Estimates from a network trained on simulations for possibly hypothetical materials (not calculations)

formula & method & remark & Young's modulus of elasticity [GPa] \\
\hline
a-Ge$_{26}$As$_{23}$Te$_{39}$Se$_{12}$ & ML-r2SCAN+rVV10 & a learned potential made the glass & 22.3 \\
amorphous Si91Al5Sr4 oxide & ML-r2SCAN+rVV10 & a learned potential made the glass & 68 \\
amorphous Sn59Zn26In15 oxide & ML-r2SCAN+rVV10 & a learned potential made the glass & 119 \\
amorphous Ta90W10 oxide & ML-r2SCAN+rVV10 & a learned potential made the glass & 83 \\
amorphous 28.8Ga$_{2}$O$_{3}$·49.3TiO$_{2}$·8.2Al$_{2}$O$_{3}$·13.7ZrO$_{2}$ & ML-r2SCAN+rVV10 & a learned potential made the glass & 121 \\
a-Si$_{0.84}$La$_{0.16}$O$_{1.28}$N$_{0.427}$ & ML-r2SCAN+rVV10 & a learned potential made the glass & 98 \\
W$_{69}$Ni$_{15}$P$_{16}$ metallic glass & ML-r²SCAN & a learned potential made the glass; the modulus is about 15% above a fully relaxed glass's & 215 \\
amorphous Co38Ni23Nb26W13 & ML-r²SCAN & a learned potential made the glass; the modulus is about 15% above a fully relaxed glass's & 156 \\
amorphous Ge52Pd36Si12 oxide & ML-r2SCAN+rVV10 & a learned potential made the glass & 54 \\
a-(Al$_{2}$O$_{3}$)$_{0.91}$(Nb$_{2}$O$_{5}$)$_{0.09}$ & ML-r2SCAN+rVV10 & a learned potential made the glass & 158 \\
amorphous Ni45Co13P26Ta16 & ML-r²SCAN & a learned potential made the glass; the modulus is about 15% above a fully relaxed glass's & 152 \\
a-(HfO$_{2}$)$_{0.64}$(ZrO$_{2}$)$_{0.29}$(SiO$_{2}$)$_{0.07}$ & ML-r2SCAN+rVV10 & a learned potential made the glass & 141 \\
amorphous Zn54Sn31Zr15 oxide & ML-r2SCAN+rVV10 & a learned potential made the glass & 114 \\
amorphous W89O11 at 2.358 g/cm³ & ML-r2SCAN+rVV10 & a learned potential made the glass & 253 \\
Co$_{62}$Ta$_{19}$B$_{19}$ metallic glass & ML-r²SCAN & a learned potential made the glass; the modulus is about 15% above a fully relaxed glass's & 195 \\
a-B$_{39}$C$_{57}$H$_{4}$ (at.%, 2.197 g/cc) & ML-r2SCAN+rVV10 & a learned potential made the glass & 257 \\